NaAu2F6 (C2/c) by ML-r2SCAN meta-GGA => hole mass 9.5 m_0
Li4Mn3V(PO4)4 (Pm) by ML-r²SCAN+U => hole mass 14.8 m_0
CsRbZrSe3 (C2/m) by ML-r²SCAN+rVV10 => hole mass 1.96 m_0
Rb2CeSe3 (C2/m) by ML-r²SCAN+rVV10 => hole mass 3.9 m_0
Li2InBS4 (P-1) by ML-r2SCAN meta-GGA => hole mass 1.49 m_0
Ba3SrMg2S6 (C2/m) by ML-r²SCAN+rVV10 => hole mass 0.99 m_0
AgAlBrF3 (P1) by ML-r²SCAN+rVV10 => hole mass 3.3 m_0
Ti2Cr4O9 (P-3c1) by ML-r²SCAN+U => hole mass 8.7 m_0
Rb3AsSe4 (Pnma) by ML-HSE06 with spin-orbit coupling where it matters, averaged at 300 K, over all directions => average hole effective mass (HSE06) 2.89 m_0
ZnCl3 (Pnma) by an ML model of a calculation of effective masses (r²SCAN on HSE06's structure, without spin-orbit coupling) => avg. mh* 5.5 m_0
KCdSi6P9 (P6322) by ML-r²SCAN+rVV10 => hole mass 1.05 m_0
Cs2PtCoF6 (I-42m) by ML-r2SCAN meta-GGA => hole mass 12.5 m_0